Estimates, from a fitted model

# ML-estimated bulk modulus [GPa]; ML-estimated energy of formation [eV/at.]; ML-estimated mean atomic volume [Å³ per atom]
SrTi6: 72, 0.05, 20.5
Ni0.7Mg0.3H: 110, -0.19, 7.70
SbW: 140, 0.08, 19.55
K5EuAg2F10: 41, -2.8, 17.46
Cl5H2NSe: 10, -0.34, 20.6
InSe2: 32, -0.47, 26.1
MgNb2Se6: 45, -1.0, 22.2
PbLuO2Br: 54, -2.4, 19.58
H4Si (C2/c, no. 15): 4.1, 0.04, 13.43
AlGa8Hf3: 110, -0.45, 16.97
Cr2GeO4: 130, -2.1, 11.15
Ti2SiSe: 120, -1.0, 16.29
O7F0.4H4.6: 13, -0.30, 9.86
FeLi3O8SeTi: 100, -2.1, 10.44
Ru0.2Ni0.8: 220, 0.03, 11.48
Sb1.4Al0.6Te3: 31, -0.28, 31.2
Na0.9Li0.1AsS2: 21, -0.68, 23.0
B4Rh: 240, -0.21, 8.08
Al4CaCo4Tb: 100, -0.42, 16.31
Mg0.99Mn0.01O2H2 (P-3m1, no. 164): 41, -1.9, 8.20
Hf2PdRu5: 230, -0.47, 15.18
NdFeAsO0.9F0.1: 100, -1.9, 16.96
Gd2GaNi9: 140, -0.36, 13.84
In2Se4Sn: 40, -0.55, 26.3
YRu4Sb12: 100, -0.33, 23.2
Mn2.43Fe0.47Ca0.12B0.8Al1.18Si3O12: 150, -2.8, 10.58
PtSb2Si3: 100, -0.25, 21.2
Rh1.09Al1.91O4: 220, -2.6, 9.81
F13Si: 7.1, -1.0, 14.88
ytterbium(II) fluoride: 80, -4.0, 14.59
Zn0.8Fe0.2Se: 60, -0.76, 22.7
CaRu4Sb12: 100, -0.32, 23.4